Surrogate-model predictions

## theta-alumina, Cd–Ge complex (Cd_Al–Ge_Al)
ML-HSE06 results
association energy ((Cd_Al–Ge_Al)^× formed from Cd_Al′ + Ge_Al^•, positive = bound): 0.61 eV

## HfZrO4 (Pc), As on Hf's site next to Ca on Hf's site, an ordered alloy
ML-estimated HSE06 results
association energy ((As_Hf–Ca_Hf)^• formed from As_Hf^• + Ca_Hf^×, positive = bound): 0.73 eV

## rutile tin dioxide, Ca–Nb complex (Ca_Sn–Nb_Sn)
estimated HSE06 results
association energy (EF at midgap, positive = bound): 1.37 eV

## diamond (carbon), Fe–Ni complex (Fe_i–Ni_i)
ML-predicted HSE06 results
association energy ((Fe_i–Ni_i)^•• formed from Fe_i^• + Ni_i^•, positive = bound): -0.11 eV

## zircon-type hafnium silicate, F–Y complex (F_O–Y_Hf)
estimated HSE06 results
association energy ((F_O–Y_Hf)^× formed from F_O^• + Y_Hf′, positive = bound): 0.65 eV

## 4H-silicon carbide, S–O complex (S_Si–O_i)
ML-estimated HSE06 results
association energy (EF at midgap, positive = bound): 1.32 eV

## monoclinic zirconia (P21/c), Ta–Be complex (Ta_Zr–Be_i)
ML-estimated HSE06 results
association energy (neutral defects, positive = bound): 0.3 eV

## CaF2 (Fm-3m), Ga on Ca's site next to Ta on Ca's site
ML-predicted HSE06 results
association energy ((Ga_Ca–Ta_Ca)^•• formed from Ga_Ca^• + Ta_Ca^•, positive = bound): 0.1 eV